Approximate values: calculated results with some random noise added.

The separation work that approximate r²SCAN+rVV10 assigns to the hexagonal Sr(0001)/face-centered cubic Rh(111) interface is about 2.89 J/m2.
The approximate r²SCAN+rVV10 ideal work of separation (W_sep) for Pd(111) on Li2SiO3(100) (lithium metasilicate structure) (remark: this method failed a lab check: a work of adhesion's change between two substrates) is about 1.2 J/m2.
This section concerns Fm-3m Rb2Se(110) on P-4m2 Ga2AsP(100) [zincblende (110)], whose separation work in approximate r²SCAN+rVV10 is about 0.92 J/m2.
Checked the approximate r²SCAN+rVV10 ideal work of separation (W_sep) for Ag(001) deposited on Ta-terminated Ta2AlC(0001) and got about 3.10 J/m2.
